Neural-network predictions for possibly hypothetical materials

Cmce Ba5Sb4(201) on P-62m SrAs(10-10) / ML-r²SCAN+rVV10 with HSE06 band edges / hole barrier from the film into the substrate: 0.13 eV
film of tetragonal CaO2 (001) on cubic SiC2N4 (111) / ML-r²SCAN+rVV10 with HSE06 band edges / hole barrier from the film into the substrate: 0.01 eV
film of tetragonal ScVO4 (101) on rock-salt MgO (100) / ML-r²SCAN+rVV10 with HSE06 band edges / hole barrier from the film into the substrate: -0.94 eV
R-3m RbLaS2(10-14) on I-42d AgGaS2(101), fit 2 / ML-r²SCAN+rVV10 with HSE06 band edges / hole barrier from the film into the substrate: -0.39 eV
Pnma SrY2O4(100) on F-43m GaAs(111)B / ML-r²SCAN+rVV10 with HSE06 band edges / hole barrier from the film into the substrate: -2.63 eV
R-3c Ga2O3(01-12) on Pca21 HfO2(100) / ML-r²SCAN+rVV10 with HSE06 band edges / hole barrier from the film into the substrate: -0.12 eV
film of orthorhombic Si2N2O (110) on rhombohedral KPrO2 (10-14) / ML-r²SCAN+rVV10 with HSE06 band edges (remark: 4f levels left out) / hole barrier from the film into the substrate: 0.11 eV
film of rhombohedral BaNiF6 (10-10) on tetragonal MgF2 (100) / ML-r²SCAN+rVV10 with HSE06 band edges / hole barrier from the film into the substrate: 0.00 eV
film of orthorhombic LaInO3 (110) on orthorhombic Rb2PtS2 (011) / ML-r²SCAN+rVV10 with HSE06 band edges / hole barrier from the film into the substrate: -1.96 eV
film of trigonal La2O2Se (0001) on scheelite CaWO4 (112) / ML-r²SCAN+rVV10 with HSE06 band edges / hole barrier from the film into the substrate: 2.86 eV
P42/nmc ZrO2(001) on R-3m BaSiF6(11-20) / ML-r²SCAN+rVV10 with HSE06 band edges / hole barrier from the film into the substrate: 2.25 eV
Fm-3m BaF2(110) on R-3m RbHoSe2(10-14) / ML-r²SCAN+rVV10 with HSE06 band edges (remark: 4f levels left out) / hole barrier from the film into the substrate: -5.16 eV
film of cubic BaO (100) on cubic BAs (110) / ML-r²SCAN+rVV10 with HSE06 band edges / hole barrier from the film into the substrate: 0.09 eV
Cmce Ba5Sb4(100) on P63/m AcBr3(11-20) / ML-r²SCAN+rVV10 with HSE06 band edges / hole barrier from the film into the substrate: 3.25 eV
film of hexagonal BN (0001) on tetragonal Ca4As2O (001) / ML-r²SCAN+rVV10 with HSE06 band edges / hole barrier from the film into the substrate: -3.21 eV
film of cubic GaP (110) on tetragonal Si3Ge (110) [diamond structure (100)] / ML-r²SCAN+rVV10 with HSE06 band edges / hole barrier from the film into the substrate: -0.45 eV
film of cubic LiCl (100) on rhombohedral B (11-20), coincidence cell 2 / ML-r²SCAN+rVV10 with HSE06 band edges / hole barrier from the film into the substrate: -4.54 eV
film of monoclinic ZrSe3 (001) on hexagonal MoS2 (0001), coincidence cell 2 / ML-r²SCAN+rVV10 with HSE06 band edges / hole barrier from the film into the substrate: -0.16 eV
film of tetragonal Rb2HgO2 (110) on fluorite CaF2 (111) / ML-r²SCAN+rVV10 with HSE06 band edges / hole barrier from the film into the substrate: 3.87 eV
film of tetragonal SnO2 (101) on zinc-blende BeTe (111)A, coincidence cell 2 / ML-r²SCAN+rVV10 with HSE06 band edges / hole barrier from the film into the substrate: -2.77 eV
film of orthorhombic CaH2 (001) on cubic BaSnO3 (110) / ML-r²SCAN+rVV10 with HSE06 band edges / hole barrier from the film into the substrate: 1.52 eV
film of cubic ZnSe (110) on cubic CdSe (110) / ML-r²SCAN+rVV10 with HSE06 band edges / hole barrier from the film into the substrate: 0.09 eV
R-3m RbLaO2(10-14) on Pnma GeSe(100) / ML-r²SCAN+rVV10 with HSE06 band edges / hole barrier from the film into the substrate: -1.69 eV
film of rock-salt KF (100) on tetragonal Cu2ZnSnSe4 (001) / ML-r²SCAN+rVV10 with HSE06 band edges / hole barrier from the film into the substrate: -4.36 eV